formula	functional	remark	work of separation [J/m²]
Cu(001)/RuB2(110) interface	ML-r2SCAN+rVV10	this method failed a lab check	3.5